Properties predicted by machine learning for real and hypothetical materials (not calculations).

With ML-r2SCAN, we obtain for Al and Nb on each other's sites in Rh2NbAl (Fm-3m) (charge: 0) an E_f (close antisite pair) of 0.4 eV. With ML-r2SCAN, we obtain for Al and Zr on each other's sites in AlZrN2 (P4/mmm) (charge: 0) an E_f (close antisite pair) of -0.9 eV. Calculations on Se and Ni on each other's sites in Cs2Ni3Se4 (Ibam) (charge: 0) with ML-r2SCAN+rVV10 yield an E_f (close antisite pair) of 3.1 eV. With ML-r2SCAN+rVV10, we obtain for In and Al on each other's sites in ordered In0.2Al0.8Sb (Imm2) (charge: 0) an E_f (close antisite pair) of 0.0 eV. With ML-r2SCAN+U, we obtain for Cu and Sb on each other's sites in CuSbAsO6 (R-3m) (charge: 0) an E_f (close antisite pair) of 2.1 eV. With ML-r2SCAN, we obtain for Rh and Sb on each other's sites in RhSbS4 (P21/c) (charge: 0) an E_f (close antisite pair) of 1.7 eV. With ML-r2SCAN, we obtain for Al and Sc on each other's sites in ScIr4Al3 (P4/mmm) (charge: 0) an E_f (close antisite pair) of 0.3 eV. Calculations on Rh and Si on each other's sites in LaRh2Si2 (I4/mmm) (charge: 0) with ML-r2SCAN yield an E_f (close antisite pair) of 2.7 eV. Calculations on Zn and P on each other's sites in CsZnPO4 (Pnma) (charge: 0) with ML-r2SCAN yield an E_f (close antisite pair) of 4.1 eV. Calculations on Cr and Si on each other's sites in FeSi-type CrSi (charge: 0) with ML-r2SCAN yield an E_f (close antisite pair) of 1.8 eV. With ML-r2SCAN, we obtain for P and Be on each other's sites in MgBe2P2 (P-4m2) (charge: 0) an E_f (close antisite pair) of 3.7 eV. With ML-r2SCAN, we obtain for Al and As on each other's sites in Ti4AsAl (P-1) (charge: 0) an E_f (close antisite pair) of 0.5 eV. Calculations on Si and Zn on each other's sites in Ca2AuZn4Si3 (P-4m2) (charge: 0) with ML-r2SCAN yield an E_f (close antisite pair) of -0.1 eV. Calculations on Ge and Mn on each other's sites in ScMn2Ge2 (Pnma) (charge: 0) with ML-r2SCAN yield an E_f (close antisite pair) of 2.1 eV. Calculations on Ge and Nb on each other's sites in Nb4V2Ge3C3 (C2/c) (charge: 0) with ML-r2SCAN yield an E_f (close antisite pair) of 4.0 eV. Calculations on Cu and Cr on each other's sites in ZrCuCr (Pnma) (charge: 0) with ML-r2SCAN yield an E_f (close antisite pair) of 0.3 eV. Calculations on Mn and Mg on each other's sites in MnMg (Pm-3m) (charge: 0) with ML-r2SCAN yield an E_f (close antisite pair) of 0.5 eV. Calculations on Te and Ba on each other's sites in Ba7OTe6 (R-3) (charge: 0) with ML-r2SCAN yield an E_f (close antisite pair) of 6.0 eV. Calculations on Nb and La on each other's sites in La5Nb2O12 (C2) (charge: 0) with ML-r2SCAN+U yield an E_f (close antisite pair) of 2.5 eV. With ML-r2SCAN, we obtain for O and Ca on each other's sites in Ca3SnO4 (P-1) (charge: 0) an E_f (close antisite pair) of 6.1 eV. With ML-r2SCAN, we obtain for Ca and S on each other's sites in CaZr4S8 (C2/m) (charge: 0) an E_f (close antisite pair) of 5.8 eV. With ML-r2SCAN, we obtain for Fe and Si on each other's sites in Zr3Fe2Si3 (Cmcm) (charge: 0) an E_f (close antisite pair) of 1.9 eV. Calculations on Sn and Co on each other's sites in Bi2CoSnO6 (R-3m) (charge: 0) with ML-r2SCAN yield an E_f (close antisite pair) of 0.9 eV. With ML-r2SCAN+rVV10, we obtain for P and As on each other's sites in ordered AlAs0.8P0.2 (I-4) (charge: 0) an E_f (close antisite pair) of 0.0 eV. Calculations on Al and Au on each other's sites in Ti2Al9Au (P4/mmm) (charge: 0) with ML-r2SCAN yield an E_f (close antisite pair) of 0.3 eV. Calculations on C and H on each other's sites in Sn3H10C9N4O3 (P1) (charge: 0) with ML-r2SCAN yield an E_f (close antisite pair) of 0.7 eV. Calculations on Ge and Au on each other's sites in Mg2AuGe (Pmmn) (charge: 0) with ML-r2SCAN yield an E_f (close antisite pair) of 0.3 eV. With ML-r2SCAN, we obtain for Eu and Ru on each other's sites in Eu3Ge4Mo2P6Ru6 (I4/mmm) (charge: 0) an E_f (close antisite pair) of 4.3 eV. With ML-r2SCAN, we obtain for Al and Pt on each other's sites in Pt5Al3 (Pbam) (charge: 0) an E_f (close antisite pair) of 1.4 eV. With ML-r2SCAN, we obtain for Nb and Lu on each other's sites in LuNb3O6 (P63/mcm) (charge: 0) an E_f (close antisite pair) of 4.7 eV. Calculations on Al and In on each other's sites in Sc3Al4InAg8Te16 (P-1) (charge: 0) with ML-r2SCAN+rVV10 yield an E_f (close antisite pair) of 0.0 eV. With ML-r2SCAN, we obtain for Ge and Ca on each other's sites in CaTiGe2O7 (C2) (charge: 0) an E_f (close antisite pair) of 3.2 eV.